According to ML-r2SCAN+U, cubic NiSr$_3$O$_4$ [I-43m, cubic] has an average electron effective mass of 4 m_e.
At the ML-r2SCAN meta-GGA level, a W$_3$Hf gate electrode on amorphous HfO$_2$ (remark: a learned potential made the glass) shows a rigid work of separation of 3.4 J/m².
At the ML-r2SCAN+rVV10 level, glassy Al$_{0.57}$La$_{0.36}$Ca$_{0.07}$O$_{1.029}$N$_{0.29}$ (remark: a learned potential made the glass) shows a mass per unit volume of 4.5 g cm⁻³.
According to ML-r2SCAN meta-GGA, glassy (Ga$_2$O$_3$)$_{0.325}$(In$_2$O$_3$)$_{0.2}$(ZnO)$_{0.333}$(Al$_2$O$_3$)$_{0.142}$ (remark: a learned potential made the glass) has a total dielectric constant (electronic + ionic) of 12.